{"compound": "a-B30.5Al11.8O46.2N11.5", "method": "ML-r2SCAN with HSE06's shift", "remark": "a learned potential made the glass; this method failed a lab check", "estimated Tauc gap energy E_T [eV]": 5.73}
{"compound": "a-Ga22.9W13.5O41.4N22.3", "method": "ML-r2SCAN with HSE06's shift", "remark": "a learned potential made the glass; this method failed a lab check", "estimated Tauc gap energy E_T [eV]": 3.34}
{"compound": "a-Sn21.4W7.2Ga2.8O68.6", "method": "ML-r2SCAN with HSE06's shift", "remark": "a learned potential made the glass; this method failed a lab check", "estimated Tauc gap energy E_T [eV]": 3.38}
{"compound": "a-Si20.1Ca9.1Na4.6Ta4.2O62", "method": "ML-r2SCAN with HSE06's shift", "remark": "a learned potential made the glass; this method failed a lab check", "estimated Tauc gap energy E_T [eV]": 5.66}
{"compound": "amorphous silicon-arsenic (67 at.% Si and 33 at.% As)", "method": "ML-r2SCAN with HSE06's shift", "remark": "a learned potential made the glass; this method failed a lab check", "estimated Tauc gap energy E_T [eV]": 1.34}
{"compound": "a-Al14.7Ti13.2Hf7.9O64.2", "method": "ML-r2SCAN with HSE06's shift", "remark": "a learned potential made the glass; this method failed a lab check", "estimated Tauc gap energy E_T [eV]": 4.27}
{"compound": "amorphous Al56B44 oxynitride with 30% N", "method": "ML-r2SCAN with HSE06's shift", "remark": "a learned potential made the glass; this method failed a lab check", "estimated Tauc gap energy E_T [eV]": 5.29}
{"compound": "amorphous Ti48Zr41Hf11 oxide", "method": "ML-r2SCAN with HSE06's shift", "remark": "a learned potential made the glass; this method failed a lab check", "estimated Tauc gap energy E_T [eV]": 4.23}
{"compound": "a-Ga18.8Sr7.7P7.7La4.2O61.5", "method": "ML-r2SCAN with HSE06's shift", "remark": "a learned potential made the glass; this method failed a lab check", "estimated Tauc gap energy E_T [eV]": 4.97}
{"compound": "a-Ta28.3La1.5O64.6N5.6", "method": "ML-r2SCAN with HSE06's shift", "remark": "a learned potential made the glass; this method failed a lab check", "estimated Tauc gap energy E_T [eV]": 4.14}
{"compound": "amorphous B50K30Hf13Y7 oxide", "method": "ML-r2SCAN with HSE06's shift", "remark": "a learned potential made the glass; this method failed a lab check", "estimated Tauc gap energy E_T [eV]": 6.17}
{"compound": "amorphous Ge11S89", "method": "ML-r2SCAN with HSE06's shift", "remark": "a learned potential made the glass; this method failed a lab check", "estimated Tauc gap energy E_T [eV]": 2.46}
{"compound": "a-Si15.2Y9.6B7.4Al4.8O63", "method": "ML-r2SCAN with HSE06's shift", "remark": "a learned potential made the glass; this method failed a lab check", "estimated Tauc gap energy E_T [eV]": 6.55}
{"compound": "amorphous strontium-indium-sulfur (38 at.% Sr, 5 at.% In and 57 at.% S)", "method": "ML-r2SCAN with HSE06's shift", "remark": "a learned potential made the glass; this method failed a lab check", "estimated Tauc gap energy E_T [eV]": 2.93}
{"compound": "a-Al15.8Hf11.3Y10.6O62.3", "method": "ML-r2SCAN with HSE06's shift", "remark": "a learned potential made the glass; this method failed a lab check", "estimated Tauc gap energy E_T [eV]": 5.74}
{"compound": "a-B16.9Zn16.5Si8.7Sc1.3O47.6N9.1", "method": "ML-r2SCAN with HSE06's shift", "remark": "a learned potential made the glass; this method failed a lab check", "estimated Tauc gap energy E_T [eV]": 4.50}
{"compound": "amorphous Si₀.₇₉Zr₀.₁₄P₀.₀₇O₂.₀₄", "method": "ML-r2SCAN with HSE06's shift", "remark": "a learned potential made the glass; this method failed a lab check", "estimated Tauc gap energy E_T [eV]": 6.16}
{"compound": "amorphous Ta₀.₄₃Nb₀.₂₉P₀.₂₈O₂.₅", "method": "ML-r2SCAN with HSE06's shift", "remark": "a learned potential made the glass; this method failed a lab check", "estimated Tauc gap energy E_T [eV]": 4.37}
{"compound": "amorphous indium-germanium-tellurium-selenium (12 at.% In, 29 at.% Ge, 30 at.% Te and 29 at.% Se)", "method": "ML-r2SCAN with HSE06's shift", "remark": "a learned potential made the glass; this method failed a lab check", "estimated Tauc gap energy E_T [eV]": 0.74}
{"compound": "a-B24.4Si11K3.9O60.6", "method": "ML-r2SCAN with HSE06's shift", "remark": "a learned potential made the glass; this method failed a lab check", "estimated Tauc gap energy E_T [eV]": 7.59}
{"compound": "a-Ta25.6B4.2O70.2", "method": "ML-r2SCAN with HSE06's shift", "remark": "a learned potential made the glass; this method failed a lab check", "estimated Tauc gap energy E_T [eV]": 4.71}
{"compound": "amorphous In59Sn36Ge5 oxide", "method": "ML-r2SCAN with HSE06's shift", "remark": "a learned potential made the glass; this method failed a lab check", "estimated Tauc gap energy E_T [eV]": 2.13}
{"compound": "amorphous Hf65Zr14Ta12Si9 oxide", "method": "ML-r2SCAN with HSE06's shift", "remark": "a learned potential made the glass; this method failed a lab check", "estimated Tauc gap energy E_T [eV]": 5.11}
{"compound": "amorphous germanium-tellurium-sulfur (30 at.% Ge, 41 at.% Te and 29 at.% S)", "method": "ML-r2SCAN with HSE06's shift", "remark": "a learned potential made the glass; this method failed a lab check", "estimated Tauc gap energy E_T [eV]": 0.80}